# Surrogate-model predictions for possibly hypothetical materials (not simulated directly)

According to ML-r2SCAN, AgAlO2 (space group P63/mmc) has a CBM effective mass of 0.52 m₀.
According to ML-r²SCAN+rVV10, Ba3CdTe4 (space group Pmmm) has a CBM effective mass of 0.31 m₀.
At the ML-r2SCAN level, Na15B3Sb2O15 (space group P21) shows a CBM effective mass of 1.64 m₀.
According to ML-r2SCAN, PbGaF7 (space group P21) has a CBM effective mass of 0.56 m₀.
According to ML-r²SCAN+rVV10, Cr2GeO4 (space group R-3m) has a CBM effective mass of 1.31 m₀.
According to ML-r2SCAN, TiOF2 (space group Pnna) has a CBM effective mass of 2.9 m₀.
According to ML-r²SCAN+rVV10, Se16H13BF2O3 (space group P-1) has a CBM effective mass of 1.70 m₀.
According to ML-r²SCAN+U, Zn3WO6 (space group R-3) has a CBM effective mass of 1.43 m₀.
At the ML-r2SCAN level, RbPd2S3 (space group R-3m) shows a CBM effective mass of 0.51 m₀.
At the ML-r2SCAN level, Ba4AlTaO8 (space group P21/c) shows a CBM effective mass of 1.40 m₀.
At the ML-r²SCAN+rVV10 level, Zn6Hg3Te4Se3S2 (space group P1) shows a CBM effective mass of 0.107 m₀.
At the ML-r2SCAN level, K5Rb3Ti2TeSe2S8 (space group C2) shows a CBM effective mass of 4.0 m₀.
At the ML-r²SCAN+U level, Ba2MnPtO6 (space group C2/c) shows a CBM effective mass of 3.9 m₀.
At the ML-r²SCAN+U level, MnSc2RuO6 (space group P1) shows a CBM effective mass of 7.5 m₀.
At the ML-r2SCAN level, RaAg2PdF6 (space group C2/m) shows a CBM effective mass of 5.0 m₀.
At the ML-r²SCAN+U+rVV10 level, Mn5(MoO3)4Cl2 (space group C2/c) shows a CBM effective mass of 3.5 m₀.
According to ML-r2SCAN, BiVO3 (space group R3m) has a CBM effective mass of 1.37 m₀.
At the ML-r2SCAN level, Li2CdGaNiRhF12 (space group Cc) shows a CBM effective mass of 5.9 m₀.
At the ML-r²SCAN+U level, Ba2CoRuO6 (space group C2/m) shows a CBM effective mass of 8.8 m₀.
According to ML-r2SCAN, LiVO3 (space group P21) has a CBM effective mass of 9.3 m₀.
According to ML-r²SCAN+U, SrGeF5 (space group P42/nmc) has a CBM effective mass of 1.31 m₀.
At the ML-r²SCAN+rVV10 level, C11H14BrNO3 (space group P21/c) shows a CBM effective mass of 7.7 m₀.
According to ML-r²SCAN+rVV10, Sr3GeO (space group Imma) has a CBM effective mass of 0.188 m₀.
At the ML-r2SCAN level, Rb2CaGd2Ga2S2F10 (space group P1) shows a CBM effective mass of 5.4 m₀.
According to ML-r²SCAN+U+rVV10, NaNiCl3 (space group P63/mmc) has a CBM effective mass of 9.7 m₀.
At the ML-r²SCAN+rVV10 level, C20H10CoN12 (space group P-1) shows a CBM effective mass of 18.5 m₀.
At the ML-r2SCAN level, Mg2SrIrO6 (space group R-3) shows a CBM effective mass of 2.54 m₀.
According to ML-r²SCAN+rVV10, MgHg2ZnSe4 (space group I-4) has a CBM effective mass of 0.087 m₀.
At the ML-r2SCAN level, Ba2CdAmO6 (space group Fm-3m) shows a CBM effective mass of 10.6 m₀.
According to ML-r2SCAN, Sr7CaBr2F14 (space group Fm-3m) has a CBM effective mass of 0.52 m₀.
According to ML-r2SCAN, FrRh5O8 (space group C2/m) has a CBM effective mass of 3.0 m₀.
At the ML-r2SCAN level, TlNdV4O12 (space group P21/c) shows a CBM effective mass of 7.7 m₀.